Output of a DFT surrogate for possibly hypothetical materials (not first-principles results).

Crystal & Symmetry & System & Method & Remark & Result \\
\hline
TlHP$_{2}$O$_{7}$ & P2$_{1}$/c & (001) facet & ML-r²SCAN+rVV10 & - & ionization energy 8.23 eV \\
Ag$_{2}$CdSnSeS$_{3}$ & Cm & sodium substitutional on cadmium ($\mathrm{Na_{Cd}}$), growth conditions giving the lowest defect formation energy & ML-r²SCAN+rVV10 with HSE06 band edges & further charges may be stable & formation energy with Fermi level in mid gap 0.59 eV \\